Surrogate-model predictions

Pnma TcP3(100) on P63/mmc AgAlO2(11-20) by ML-estimated r2SCAN+rVV10 => work of separation W_sep 0.85 J/m2
Cmcm ZrSi2(001) on Cmcm ZrSi(010) by ML-estimated r2SCAN+rVV10 => work of separation W_sep 2.55 J/m2
P-3m1 Ti2O(10-10) on P-6m2 NbN(10-10) by ML-estimated r2SCAN+rVV10 => work of separation W_sep 4.48 J/m2
hexagonal AuSn(10-10)/cubic AlP(100) interface by ML-estimated r2SCAN+rVV10 (remark: this method failed a lab check: work of separation) => work of separation W_sep 1.54 J/m2